Estimated by a model fitted to DFT

compound & space group & system & theory & result \\
\hline
diamond cubic Si & Fd$\bar{3}$m & $\mathrm{Si_{i}}$-$\mathrm{Li_{i}}$ complex & ML-predicted HSE06 & binding energy (positive if they attract) (Li_i(+1) + Si_i(-1) + e⁻ → Li_i–Si_i(-1)) 1.42 eV \\
2H-WS2 & P63/mmc & As on W's site next to O on S's site & ML-HSE06 & binding energy (positive if they attract) (Fermi level at the conduction band's bottom) 0.13 eV \\
HfZrO$_4$ & Pc & $\mathrm{Ta_{Zr}}$-$\mathrm{C_{O}}$ complex, an ordered alloy & estimated HSE06 & binding energy (positive if they attract) (C_O(-2) + Ta_Zr(-3) → C_O–Ta_Zr(-5)) -0.32 eV \\
low quartz (SiO$_2$) & - & $\mathrm{C_{O}}$-$\mathrm{Be_{Si}}$ complex & estimated HSE06 & binding energy (positive if they attract) (Be_Si(0) + C_O(+2) → Be_Si–C_O(+2)) 7.44 eV \\
wurtzite GaN & - & $\mathrm{P_{N}}$-$\mathrm{Hf_{Ga}}$ complex & ML-predicted HSE06 & binding energy (positive if they attract) (Hf_Ga(+1) + P_N(0) → Hf_Ga–P_N(+1)) -0.22 eV \\
monoclinic ZrO$_2$ & - & $\mathrm{Na_{i}}$-$\mathrm{Sr_{Zr}}$ complex & surrogate HSE06 & binding energy (positive if they attract) (Sr_Zr(-2) + Na_i(+1) → Sr_Zr–Na_i(-1)) 0.6 eV \\
cubic GaAs & - & $\mathrm{Sc_{Ga}}$-$\mathrm{C_{As}}$ complex & ML-HSE06 & binding energy (positive if they attract) (C_As(-1) + Sc_Ga(0) → C_As–Sc_Ga(-1)) 0.19 eV \\
corundum (Al$_2$O$_3$) & - & $\mathrm{Sc_{Al}}$-$\mathrm{F_{O}}$ complex & ML-HSE06 & binding energy (positive if they attract) (between neutral defects) 1.05 eV \\
4H-SiC & - & $\mathrm{Si_{i}}$-$\mathrm{K_{C}}$ complex & ML-HSE06 & binding energy (positive if they attract) (K_C(0) + Si_i(+2) → K_C–Si_i(+2)) 2.58 eV \\
bixbyite In$_2$O$_3$ & - & $\mathrm{Ga_{In}}$-$\mathrm{Ag_{In}}$ complex & ML-estimated HSE06 & binding energy (positive if they attract) (Ag_In(0) + Ga_In(0) → Ag_In–Ga_In(0)) 0.23 eV \\
zinc blende GaSb & - & $\mathrm{V_{Ga}}$-$\mathrm{C_{Sb}}$ complex & estimated HSE06 & binding energy (positive if they attract) (Fermi level at the conduction band's bottom) -0.72 eV \\
hexagonal La2O3 & P-3m1 & Mo on La's site next to interstitial Cu & ML-estimated HSE06 & binding energy (positive if they attract) (Mo_La(-1) + Cu_i(+1) → Mo_La–Cu_i(0)) 0.97 eV \\
polar orthorhombic HfO$_2$ & Pca2$_1$ & $\mathrm{F_{i}}$-$\mathrm{Cu_{i}}$ complex & ML-predicted HSE06 & binding energy (positive if they attract) (Fermi level at the conduction band's bottom) 0.22 eV \\
alpha-SnO & P4/nmm & Cu on Sn's site next to Nb on Sn's site & ML-estimated HSE06 & binding energy (positive if they attract) (Fermi level at the valence band's top) 0.14 eV \\
beta-Si$_3$N$_4$ & - & $\mathrm{Sn_{Si}}$-$\mathrm{Sn_{Si}}$ complex & surrogate HSE06 & binding energy (positive if they attract) (Sn_Si(0) + Sn_Si(0) → Sn_Si–Sn_Si(0)) -0.18 eV \\
β-Ga$_2$O$_3$ & - & $\mathrm{Ti_{Ga}}$-$\mathrm{C_{Ga}}$ complex & surrogate HSE06 & binding energy (positive if they attract) (C_Ga(+1) + Ti_Ga(+1) → C_Ga–Ti_Ga(+2)) 0.07 eV \\
rhombohedral perovskite LaAlO$_3$ & - & $\mathrm{Zr_{La}}$-$\mathrm{Sr_{La}}$ complex & estimated HSE06 & binding energy (positive if they attract) (Fermi level at the conduction band's bottom) 0.09 eV \\
cubic AlAs & - & $\mathrm{C_{i}}$-$\mathrm{N_{As}}$ complex & ML-estimated HSE06 & binding energy (positive if they attract) (Fermi level at the conduction band's bottom) 1.13 eV \\
cubic ZnSe & - & $\mathrm{Sb_{Zn}}$-$\mathrm{P_{Zn}}$ complex & ML-estimated HSE06 & binding energy (positive if they attract) (P_Zn(-1) + Sb_Zn(0) → P_Zn–Sb_Zn(-1)) 0.4 eV \\
diamond (C) & - & $\mathrm{Cl_{i}}$-$\mathrm{Mg_{C}}$ complex & ML-estimated HSE06 & binding energy (positive if they attract) (Fermi level at the valence band's top) 2.82 eV \\
bromellite (BeO) & - & $\mathrm{Zr_{Be}}$-$\mathrm{B_{Be}}$ complex & ML-predicted HSE06 & binding energy (positive if they attract) (B_Be(+1) + Zr_Be(0) → B_Be–Zr_Be(+1)) 1.01 eV \\
CuAu-I ordered InGaAs$_2$ & P$\bar{4}$m2 & $\mathrm{Zn_{In}}$-$\mathrm{Sn_{In}}$ complex, an ordered alloy & surrogate HSE06 & binding energy (positive if they attract) (between neutral defects) 0.88 eV \\
Ge-I & - & $\mathrm{Ge_{i}}$-$\mathrm{Sn_{Ge}}$ complex & ML-HSE06 & binding energy (positive if they attract) (Sn_Ge(0) + Ge_i(+2) → Sn_Ge–Ge_i(+2)) 0.13 eV \\
zinc blende BN & - & $\mathrm{Al_{B}}$-$\mathrm{Ag_{B}}$ complex & ML-predicted HSE06 & binding energy (positive if they attract) (Ag_B(0) + Al_B(0) → Ag_B–Al_B(0)) 0.35 eV \\
bixbyite Sc$_2$O$_3$ & - & $\mathrm{Na_{i}}$-$\mathrm{B_{Sc}}$ complex & ML-HSE06 & binding energy (positive if they attract) (B_Sc(-2) + Na_i(-1) → B_Sc–Na_i(-3)) 1.38 eV \\
2H-MoS$_2$ & - & $\mathrm{Ge_{Mo}}$-$\mathrm{Al_{Mo}}$ complex & estimated HSE06 & binding energy (positive if they attract) (Al_Mo(-1) + Ge_Mo(0) → Al_Mo–Ge_Mo(-1)) 0.19 eV \\
zircon-type HfSiO$_4$ & - & $\mathrm{O_{Si}}$-$\mathrm{Ge_{Si}}$ complex & ML-estimated HSE06 & binding energy (positive if they attract) (Ge_Si(0) + O_Si(-4) → Ge_Si–O_Si(-4)) 0.25 eV \\
wurtzite AlN & P63mc & Fe on Al's site next to O on N's site & ML-estimated HSE06 & binding energy (positive if they attract) (between neutral defects) 3.11 eV \\
zinc blende ZnTe & - & $\mathrm{Lu_{Zn}}$-$\mathrm{C_{Te}}$ complex & ML-estimated HSE06 & binding energy (positive if they attract) (between neutral defects) 2.64 eV \\
InGaZnO$_4$ & P2/m & $\mathrm{Nb_{Ga}}$-$\mathrm{F_{O}}$ complex, an ordered alloy & ML-estimated HSE06 & binding energy (positive if they attract) (Fermi level at mid-gap) -0.73 eV \\
2H-WSe$_2$ & P6$_3$/mmc & $\mathrm{Zr_{W}}$-$\mathrm{B_{W}}$ complex & estimated HSE06 & binding energy (positive if they attract) (B_W(-1) + Zr_W(-1) → B_W–Zr_W(-2)) 0.24 eV \\
cubic Y$_2$O$_3$ & Ia$\bar{3}$ & $\mathrm{Ca_{Y}}$-$\mathrm{As_{Y}}$ complex & surrogate HSE06 & binding energy (positive if they attract) (As_Y(+2) + Ca_Y(0) → As_Y–Ca_Y(+2)) 0.67 eV \\